# Machine-learning estimates (not calculations)

When bilayer PVO4 is calculated with ML-r2SCAN+rVV10 (remark: this method failed a lab check), the work of separation W_sep is 0.39 J/m2.